Surrogate-model predictions for materials that may not exist (not first-principles results)

VKF5 in C2/c was studied in ML-r²SCAN+U shifted to the HSE06 gap, where its Abbe coefficient equals 42.8.

Within ML-r²SCAN shifted to the HSE06 gap, Ti3Mg2O8 in C2/m is found to have an Abbe coefficient of 23.1.

Within ML-r²SCAN shifted to the HSE06 gap, Mg3GaO3P in P63/mmc is found to have an Abbe coefficient of 12.4.

InK2RbCl6 in R-3 was studied in ML-r²SCAN+rVV10 shifted to the HSE06 gap, where its Abbe coefficient equals 42.4.

SnBi3Ag3O8 in R-3m was studied in ML-r²SCAN shifted to the HSE06 gap, where its Abbe coefficient equals 12.8.

Within ML-r²SCAN shifted to the HSE06 gap, PtSrO3 in P63mc is found to have an Abbe coefficient of 23.1.

Within ML-r²SCAN shifted to the HSE06 gap, IrSiO4 in F-43m is found to have an Abbe coefficient of 11.0.

Within ML-r²SCAN shifted to the HSE06 gap, Eu3MoO9B in P63 is found to have an Abbe coefficient of 16.4.

Within ML-r²SCAN+rVV10 shifted to the HSE06 gap, SiC6N4H8F6 in Cmmm is found to have an Abbe coefficient of 30.3.

Within ML-r²SCAN+rVV10 shifted to the HSE06 gap, Ba4TeS3 in Cmmm is found to have an Abbe coefficient of 10.5.

alpha-BP3N6 was studied in ML-r²SCAN shifted to the HSE06 gap, where its Abbe coefficient equals 50.9.

Within ML-r²SCAN+rVV10 shifted to the HSE06 gap, Ba2Cs3Ge3Cl13 in C2 is found to have an Abbe coefficient of 12.2.

Mn3H3BrAs2 in P21/c was studied in ML-r²SCAN+rVV10 shifted to the HSE06 gap, where its Abbe coefficient equals 6.9.

C9H14Ge4NiS4 in P-1 was studied in ML-r²SCAN+rVV10 shifted to the HSE06 gap, where its Abbe coefficient equals 13.0.

Within ML-r²SCAN+U shifted to the HSE06 gap, ScVTaO6 in P42nm is found to have an Abbe coefficient of 18.8.

Within ML-r²SCAN+rVV10 shifted to the HSE06 gap, In2S3I4O3 in Pc is found to have an Abbe coefficient of 7.7.